Rough figures, taken from calculations and perturbed at random

Compound  System  Theory  Position of the 0/-1 level above the VBM [eV]
wurtzite AlN  nearest-neighbor pair of zinc replacing an aluminum atom and zinc on the aluminum site  approximate HSE06  1.05